Neural-network predictions for real and hypothetical materials

| compound | space group | case | theory | surface energy [J/m2] |
|---|---|---|---|---|
| monoclinic Zn14SnTe16 (zinc tin telluride) | Cm | (010) surface | ML-r²SCAN+rVV10 | 0.41 |
| orthorhombic KCsSe3 (potassium cesium selenide) | Cmc21 | (111) surface | ML-DFT (r2SCAN) | 0.18 |